Machine-learning estimates, not calculations

α-quartz silicon dioxide in No. 154, complex of interstitial iron and a niobium-for-silicon substitution
functional: surrogate HSE06 hybrid DFT
remark: shallow levels aren't counted
transition level above valence band (+1/0): 4.62 eV

4H-silicon carbide, complex of interstitial fluorine and a boron-for-carbon substitution
functional: surrogate HSE06 hybrid DFT
remark: shallow levels aren't counted
transition level above valence band (+1/0): 0.87 eV